amorphous 62SrO-19ZrO₂-19SiO₂ (mol%)
functional: ML-r2SCAN+rVV10
remark: a learned potential made the glass
formation energy: -3.31 eV/atom

Ca₂FePtC (P4/mmm, no. 123)
functional: ML-r2SCAN meta-GGA
energy of formation: -0.36 eV/atom

Ca₅TcPd₅Pt₃(201) surface (P4/ncc, no. 130)
functional: ML-r2SCAN meta-GGA
surface energy: 1.11 J/m2

amorphous P68Ga25Ti7 oxide
functional: ML-r2SCAN meta-GGA
remark: a learned potential made the glass
static dielectric constant: 6.08

Pt on amorphous SiO2
functional: ML-r2SCAN meta-GGA
remark: a learned potential made the glass
unrelaxed work of separation: 0.38 J/m²

NbN(100) contact to 1L BiOI
functional: ML-r2SCAN+rVV10 with HSE06 band edges
remark: this method failed a lab check
electron barrier: -0.77 eV

HgF₂(100) on a ScPdSb(110) substrate, fit 2
functional: ML-r2SCAN+rVV10 with HSE06 band edges
valence offset (film less substrate): -2.65 eV

ZnAs₂ (zinc diarsenide) (P2₁/c, no. 14), substitutional C impurity at the As site (C_As)
functional: ML-DD-RSH-CAM
remark: further charges may be stable
transition level above valence band (0/-1): 0.04 eV

Ba2Ta2NbSi3C (Immm), (001) surface
functional: ML-r2SCAN meta-GGA
work function: 1.63 eV

BaPt(TbO₃)₂ (R3̄, no. 148)
functional: ML-HSE06 hybrid DFT
electronic permittivity: 4.16

crystalline Nb₃VN₄ gate electrode on a-Al₂O₃, with 4.5 interfacial O atoms per nm²
functional: ML-r2SCAN meta-GGA
remark: a learned potential made the glass; this method failed a lab check
effective work function: 5.29 eV

SrO(110) with a V(110) overlayer
functional: ML-r2SCAN+rVV10
remark: this method failed a lab check
work of separation: 2.11 J/m²

Cu₂ScGaS₄ (I4̄, no. 82)
functional: ML-r2SCAN meta-GGA
mean electron mass: 1.09 m_e

Hg₀.₆₂₅Mg₀.₃₇₅Se₀.₁₂₅Te₀.₈₇₅/InP heterojunction (substrate: GaSb(110))
functional: ML-HSE06+SOC
remark: this method failed a lab check
hole barrier from the first layer into the second: 0.46 eV

SrRu gate electrode on a-HfSiO₄
functional: ML-r2SCAN meta-GGA
remark: a learned potential made the glass; this method failed a lab check
effective work function: 3.68 eV

Be2GaAsN4 (I-42m)
functional: ML-r2SCAN meta-GGA
bulk modulus: 208 GPa

a-As₂₁Sb₂₄Ge₂₂Te₃₃
functional: ML-r2SCAN with HSE06's shift
remark: a learned potential made the glass; this method failed a lab check
predicted Tauc gap: 0.43 eV

BiVO4 (Pbcn), interstitial Li
functional: ML-DD-RSH-CAM
remark: further charges may be stable
transition level above valence band (+1/0): 2.86 eV

EuCr₂As₂(114) surface (I4/mmm, no. 139)
functional: ML-r2SCAN meta-GGA
surface energy: 0.93 J/m2

Tl(0001) on WSi2(001) (molybdenum disilicide structure)
functional: ML-r2SCAN+rVV10
remark: this method failed a lab check
work of separation: 1.42 J/m²

AgGaS₂ (silver gallium disulfide) (I4̄2d, no. 122), S monovacancy (V_S), growth conditions giving the lowest defect formation energy
functional: ML-r2SCAN with HSE06 band edges
remark: further charges may be stable
formation energy with Fermi level in mid gap: 1.60 eV

Hf₁₀Sr₆As₅(101̄3) surface (P6₃/mmc, no. 194)
functional: ML-r2SCAN meta-GGA
surface energy: 0.95 J/m2

Fr₃CsPt₂BiSb₃ (Pmn2₁, no. 31)
functional: ML-r2SCAN+rVV10
bulk modulus: 17.4 GPa

Cr₃Re₂CoSn₂B (P6̄2m, no. 189)
functional: ML-r2SCAN meta-GGA
bulk modulus: 155 GPa